Estimates for ideal, clean interfaces

Calculations on Pm-3m Ni3Si(110) on P63/mmc Pt2Si3(0001) with estimated r2SCAN+rVV10 yield a separation work of 4.5 J/m². With estimated r2SCAN+rVV10, we obtain for Pm-3m HoHg(110) on R-3c Ba3W2O9(01-12) (remark: this method failed a lab check: work of separation) a separation work of 1.4 J/m². Calculations on a film of TaNi3(100) on monoclinic MoO2(100) with estimated r2SCAN+rVV10 yield a separation work of 2.5 J/m². Calculations on a film of Pt(110) on Ni2In3(0001) with estimated r2SCAN+rVV10 yield a separation work of 4 J/m². Calculations on Cd(0001) on top of Ta-terminated ε-TaN-type TaN(0001) with estimated r2SCAN+rVV10 (remark: this method has passed no lab check, and failed one on pairs that react) yield an ideal work of separation (W_sep) of 3.4 J/m². Calculations on Ir(111) on top of VSi2(11−21) with estimated r2SCAN+rVV10 (remark: this method has passed no lab check, and failed one on pairs that react) yield an ideal work of separation (W_sep) of 4.9 J/m². Calculations on a film of WC(10-10) on Zr(10-11) with estimated r2SCAN+rVV10 yield a separation work of 5.2 J/m². Calculations on a film of Bi4Se3(0001) on ZrSe2(0001) with estimated r2SCAN+rVV10 (remark: this method failed a lab check: work of separation) yield a separation work of 0.3 J/m². With estimated r2SCAN+rVV10, we obtain for Ibam Ti6Ge5(110) on Fm-3m Mg2Ge(111) (remark: this method failed a lab check: work of separation) a separation work of 1.3 J/m². Calculations on P42/mnm RuO2(101) on P63/mmc PtSb(10-10) with estimated r2SCAN+rVV10 yield a separation work of 0.9 J/m². Calculations on P4/mmm TiAl(110) on I-42d MgSiAs2(110) with estimated r2SCAN+rVV10 (remark: this method failed a lab check: work of separation) yield a separation work of 1.8 J/m². Calculations on Pm-3m RbCaF3(100) on I4/mmm XeF2(101) with estimated r2SCAN+rVV10 yield a separation work of 0.3 J/m². Calculations on a film of Ru5Si3(110) on Be(0001) with estimated r2SCAN+rVV10 yield a separation work of 4.2 J/m². With estimated r2SCAN+rVV10, we obtain for C2/m Ni3Sn4(100) on I4/mmm In(101) a separation work of 2.1 J/m². With estimated r2SCAN+rVV10, we obtain for a film of Cu3Sn(100) on YGe(111) a separation work of 1.8 J/m². Calculations on R-3m YOF(0001) on R-3 SbI3(0001) with estimated r2SCAN+rVV10 yield a separation work of 0.2 J/m².